Estimates, from a fitted model

Each compound, then its ML-estimated bulk modulus B [GPa]
ScCo2Ge2Nb (No. 160) = 160
Nb2Si = 193
Pm-3m PH3 = 5.1
TlZr2S6 = 34.2
hafnium monoxide = 226
YbAs3Pd5 = 128
Sr0.1Eu0.9 (No. 229) = 12.3
Bi1.97Ru0.03O2S = 57
Nb2CoPb3O9 = 115
ZnRb6Se4 = 18.8
Ir4LaP12 = 181
Eu2GeAu2 = 63
Ta0.96Zr0.04 = 198
MgK14Ge16 = 18.0
La3P2N5Se2 = 98
Zn0.58Mg0.42O = 130
PtSb2S4 = 31.4
Sn4Sc2CN6 = 70
Hf2Nb2Si3Te6 = 38.8
Pt3Ge = 229
Ca3P = 31.3
InCaSi2 = 57
Fe4TbAs12 = 125
Ho2.55Tl0.45NbO7 = 146